Surrogate-model predictions

When F on the O sublattice in the first coordination shell of the Hf_Zn substitutional defect in InGaZnO4 [P2/m] (an ordered alloy) is calculated with surrogate HSE06, the Fermi-level-dependent binding energy at the conduction band's bottom is -0.69 eV.